Surrogate-model predictions

tetragonal V3B2(110)/hexagonal YGa2(10-11) junction by ML-predicted r2SCAN+rVV10 -> work of separation 3.44 J/m²
hexagonal ScB2(11-20)/M'-GdTaO4(001) junction by ML-predicted r2SCAN+rVV10 (remark: this method failed a lab check: work of separation) -> work of separation 1.92 J/m²
bcc W(100)/PbFCl-type BaHCl(001) junction by ML-predicted r2SCAN+rVV10 (remark: this method failed a lab check: work of separation) -> work of separation 0.79 J/m²
cubic Laves phase PrPt2(100)/hexagonal MoS2(0001) junction by ML-predicted r2SCAN+rVV10 (remark: this method failed a lab check: work of separation) -> work of separation 1.12 J/m²
Ta(110) on NiSi2(111) (fluorite structure) by ML-predicted r2SCAN+rVV10 (remark: this method has passed no lab check, and failed one on pairs that react) -> work of separation 3.84 J/m²
rhombohedral HgIn(01-12)/trigonal SnSe2(0001) junction by ML-predicted r2SCAN+rVV10 (remark: this method failed a lab check: work of separation) -> work of separation 0.74 J/m²
Cmcm TaB(010) on P63/mmc Nb2GaC(0001) by ML-predicted r2SCAN+rVV10 -> work of separation 5.95 J/m²
Fm-3m KH(100) on Pa-3 SrN2O6(100) by ML-predicted r2SCAN+rVV10 -> work of separation 0.29 J/m²